Estimates, from a fitted model

For each compound: ML-estimated transverse velocity [m/s]; ML-estimated volume per atom [Å³ per atom]; ML-estimated thermal conductivity [W/(m K)]; ML-estimated Debye temperature θ_D [kelvins]
LuNi0.92Co0.08S (space group F-43m, #216): 2464, 16.80, 4.02, 290
MnTlCrSe4: 1557, 23.7, 0.78, 170
AgCrZrSe4: 1936, 22.6, 0.77, 200
EuFe2As1.34P0.66: 2417, 17.73, 3.08, 270
ZnN: 3385, 11.24, 8.2, 450
CsGdCl4: 1570, 30.8, 0.99, 170
Cu2Al0.03Ge0.97S3: 2678, 18.59, 1.86, 330
Ba0.92Ni4P2.8Sn9.2: 2461, 20.6, 16.7, 280
NbCdNi2As2 (space group F-43m, #216): 2479, 15.72, 4.51, 280
MgSnSb2: 1919, 33.6, 4.02, 220
HfN0.8O0.4: 3197, 11.72, 19.2, 400
TmW6Se8: 1958, 20.4, 1.52, 220
Li2.9Na0.1SbSe4: 1611, 24.3, 1.57, 210
TlNa2.85Li0.15S2: 1844, 24.0, 0.95, 210
EuCu1.82Sb1.98Bi0.02: 1738, 22.2, 11.3, 210
NiSnTe: 2200, 20.9, 19.1, 240